Estimates only: a machine-learned model predicted what each named method would give, and no value below is a calculation or measurement. Some random noise has been added.

For the complex binding energy (neutral pair from neutral constituents, positive if bound) for the sodium-carbon pair (Na<sub>Cd</sub>–C<sub>i</sub>) in cadmium(II) telluride, the ML-estimated HSE06 value is 1.2 eV.
The entry for a nearest-neighbor S<sub>i</sub>–Ta<sub>i</sub> pair in elemental silicon (Si) records the ML-estimated HSE06 binding energy (positive if they attract) (between neutral defects) as about 0.6 eV.
The ML-estimated r2SCAN result for the work of separation of Au (111) bonded to TiSi2 (010) (C49 type) with Ti at 0.67 monolayer coverage in between (remark: not checked against measurements) is about 3.1 J/m².
ML-estimated HSE06 puts the binding energy (positive if they attract) (between neutral defects) for Sb on O's site next to Se on O's site in bixbyite In2O3 (Ia-3) at 0.03 eV.
Within ML-estimated HSE06, the binding energy of the complex for neutral defects (positive if bound) for interstitial O next to interstitial Pd in zinc-blende SiGe (F-43m, an ordered alloy) comes to about 0.70 eV.
We consider a pair made of interstitial Co and interstitial W in rhombohedral LAO (R-3c), for which the ML-estimated HSE06 binding energy for neutral defects (isolated defects minus complex) is 0.9 eV.
What does ML-estimated r2SCAN give for the interfacial segregation energy (energy at the preferred interface site, taking the semiconductor interior as zero) of a single B atom replacing Ge located at the Ge (110)/Na boundary (remark: an idealized interface)? about -0.4 eV.
Evaluating the binding energy of the added interstitial for interstitial Ti held at a vacant site bordered by one Sb in substitutional positions in diamond-cubic Ge (Fd-3m) (remark: all defects neutral) with ML-estimated HSE06 gives 3.00 eV.
For the Nb adatom next to Sb occupying one Te site in single-layer MoTe2, the ML-estimated HSE06 pair binding strength (energy by which the neutral pair lies below its separate neutral constituents) is 0.16 eV.
ML-estimated r2SCAN | substitutional Ge on the Si site in the interfacial region of Ti3Ga/Si (111) (remark: an idealized interface) | segregation energy per atom (most stable interface position minus a position inside the semiconductor) | about -0.01 eV
Turning to the complex formed by the Hf interstitial and the Cr interstitial in zinc blende Si0.5Ge0.5 (an ordered alloy), the ML-estimated HSE06 binding energy Eb (neutral pair from neutral constituents, positive = bound) amounts to 1.1 eV.
For the binding energy of the complex (isolated defects minus complex) for neutral defects for a Sr-vacancy complex (VGe–SrGe) in α-Ge, the ML-estimated HSE06 value is about 2.82 eV.
